{"formula": "BaNiCuGa5", "sg": "P4212", "xc": "ML-DFT-r2SCAN", "universal anisotropy index": 0.19}
{"formula": "Au2P2Sr", "sg": "P4/nmm, No. 129", "xc": "ML-DFT-r2SCAN", "sunlight absorbed by an opaque piece [%]": 50}
{"formula": "BaNd2S4", "sg": "Pnma, No. 62", "xc": "ML-r2SCAN+rVV10 and r2SCAN", "strongest infrared line's intensity [km/mol]": 895}
{"formula": "CaO6Ru2", "sg": "P-31m, No. 162", "case": "T = 300 K", "xc": "ML-DFT-r2SCAN", "frequency below which heat is carried (50%) [cm-1]": 79}
{"formula": "CrSbO4 (chromium antimonate)", "sg": "C2/m, No. 12", "xc": "ML-r2SCAN+U", "vibrational free energy (200 K) [meV/atom]": 72}
{"formula": "Au2SnY2", "sg": "Cmmm, No. 65", "xc": "ML-DFT-r2SCAN", "elastic constant (C33) [GPa]": 117}
{"formula": "Cmcm AgCuS(010) on Fd-3m Co3O4(100)", "xc": "ML-r2SCAN+rVV10 with HSE06 band edges", "conduction offset (film less substrate) [eV]": -0.5}
{"formula": "BHfPt", "sg": "Cmcm, No. 63", "xc": "ML-DFT-r2SCAN", "cohesive energy [eV/atom]": 7.1}
{"formula": "Ag8SbSn2", "sg": "C2/m, No. 12", "xc": "ML-DFT-r2SCAN", "interband ε2 (5 eV)": 4.2}
{"formula": "Al5W2", "sg": "P4/mbm, No. 127", "xc": "ML-DFT-r2SCAN", "reflectance (550 nm) [%]": 52}
{"formula": "BGeZn", "sg": "P3m1, No. 156", "xc": "ML-DFT-r2SCAN", "highest plasma frequency [eV]": 8.4}
{"formula": "Ag3BaSn2", "sg": "C2/m, No. 12", "xc": "ML-DFT-r2SCAN", "permittivity at 633 nm (ε1)": -1}
{"formula": "In3PdSb2Sc3", "sg": "Cmm2, No. 35", "xc": "ML-DFT-r2SCAN", "elastic constant (C33) [GPa]": 118}
{"formula": "In2MgZr7", "sg": "Immm, No. 71", "xc": "ML-DFT-r2SCAN", "lowest plasmon [eV]": 15}
{"formula": "La2AgAlS5", "sg": "Cmc21", "xc": "ML-DFT-r2SCAN", "elastic constant (C44) [GPa]": 25}
{"formula": "CdCsS3Y", "sg": "P21, No. 4", "xc": "ML-r2SCAN and r2SCAN+rVV10", "highest polar longitudinal frequency [cm-1]": 327}